Neural-network predictions for real and hypothetical materials

1. cubic Ba2TiPtO6 (Fm-3m, No. 225): ML-r2SCAN average LTC at 300 K excluding isotope scattering, from r2SCAN Boltzmann transport calculations 8.4 W/mK
2. monoclinic MgB12C2 (Pm, No. 6), at T = 300 K: ML-r2SCAN κL (isotopically pure) 41 W/mK
3. hexagonal AuMn3O8 (P63mc, No. 186), at T = 300 K: ML-r2SCAN+U κL (isotopically pure) 13.8 W/mK
4. tetragonal Li4CoFeS4 (I-4, No. 82), at T = 300 K: ML-r2SCAN κL (isotopically pure) 5.3 W/mK
5. Ba2MgP2 (Cmc21), at 300 K: ML-r2SCAN κL (isotopically pure) 2.41 W/mK
6. Al2MgSi2O8 (C2/c), temperature: 300: ML-r2SCAN average LTC at 300 K excluding isotope scattering, from r2SCAN Boltzmann transport calculations 8.6 W/mK
7. Li2PbSeS2 (Cmc21): ML-r2SCAN+rVV10 average LTC at 300 K excluding isotope scattering, from r2SCAN Boltzmann transport calculations 3.5 W/mK
8. orthorhombic KNa3Ga4Te6 (Amm2, No. 38), at T = 300 K: ML-r2SCAN κL (isotopically pure) 0.68 W/mK
9. monoclinic RbCuTeSe2 (Pm, No. 6): ML-r2SCAN+rVV10 average LTC at 300 K excluding isotope scattering, from r2SCAN Boltzmann transport calculations 0.50 W/mK
10. cubic Lu2MnCo3Se2S5 (P-43m, No. 215): ML-r2SCAN average LTC at 300 K excluding isotope scattering, from r2SCAN Boltzmann transport calculations 3.02 W/mK
11. trigonal ZrPtPb (P321, No. 150), temperature: 300: ML-r2SCAN average LTC at 300 K excluding isotope scattering, from r2SCAN Boltzmann transport calculations 4.0 W/mK
12. Cs12Tl3B9Te8Se16 (C2/c): ML-r2SCAN+rVV10 average LTC at 300 K excluding isotope scattering, from r2SCAN Boltzmann transport calculations 0.240 W/mK
13. MgAl3GeN5 (Pm), at 300 K: ML-r2SCAN κL (isotopically pure) 107 W/mK
14. cubic La17Al4Ge9N33 (F-43m, No. 216), temperature: 300: ML-r2SCAN average LTC at 300 K excluding isotope scattering, from r2SCAN Boltzmann transport calculations 2.10 W/mK
15. tetragonal Y2SiO (I-42d, No. 122), at T = 300 K: ML-r2SCAN+rVV10 κL (isotopically pure) 4.8 W/mK
16. orthorhombic BeSiAsP (I212121, No. 24), temperature: 300: ML-r2SCAN average LTC at 300 K excluding isotope scattering, from r2SCAN Boltzmann transport calculations 97 W/mK